Estimates, from a fitted model

# ML-estimated lattice constant a [Å]; ML-estimated thermal conductivity [W/(m K)]
Li2MnH9 (P-62m) = 6.8 3.18
SrZr2NiO6 (Pm-3m, cubic) = 4.73 3.25
CuH4Pb2(BrO2)2 (P4mm, tetragonal) = 5.84 1.43
CeSn2P2 (I4/mmm) = 4.24 7.3
Gd3F7Ag2 (R-3m, rhombohedral) = 5.74 2.97
EuZnOSe (P4/nmm, tetragonal) = 4.11 2.24
Ag3B6Pt20 (Fm-3m) = 7.2 40.5
La3NaSnO7 (P63, hexagonal) = 8.9 1.54
H3LuO7Si2 (P63/mcm, hexagonal) = 9.2 2.78
Co0.88Zn0.12Sb2O4F0.49 (P42/mbc, tetragonal) = 8.7 1.71
HfCuIn (P63mc, hexagonal) = 4.52 20.4
Al6Zn4TeO12 (I-43m) = 8.5 6.2
Ta6Cu2B (P-62m, hexagonal) = 7.2 15.6
SmCr0.93Ge2.4Si0.6 (P63/mmc, hexagonal) = 6.4 3.05
MnCo0.06Fe1.94Si (Fm-3m, cubic) = 5.73 14.5
Be5Ru (F-43m, cubic) = 6.4 40.9
Ho3Mn3Ga2Pd (P-62m, hexagonal) = 7.3 4.10
Ru2Pt (P6/mmm, hexagonal) = 2.94 70
TlCu4O3 (P4/mmm, tetragonal) = 4.46 1.64
V0.08Bi0.92AgTe0.2Se1.6S0.2 (Fm-3m, cubic) = 6.12 0.275
HfBiCuGe (P4/nmm, tetragonal) = 3.98 18.9
EuPd2Ti3 (P6/mmm) = 6.23 12.6
CeAu3C15N9F15 (P63/m, hexagonal) = 10.2 1.58
Ag0.26Te0.74 (Pm-3m, cubic) = 4.63 23.2
Cu0.15Ir0.85O2 (P42/mnm, tetragonal) = 5.28 42.9
NdGaPt (P63mc, hexagonal) = 6.3 10.2
EuInNi2 (P63/mmc, hexagonal) = 4.88 18.6
LaNd3.6Sn0.4 (P63/mmc, hexagonal) = 5.96 5.3
MoO2Cl2 (R-3m) = 7.1 2.22
Tb2Pt2Mg (P4/mbm, tetragonal) = 7.9 17.3
CoNi4Y (P6/mmm, hexagonal) = 4.69 33.1
NdRu4As12 (Im-3, cubic) = 8.5 3.20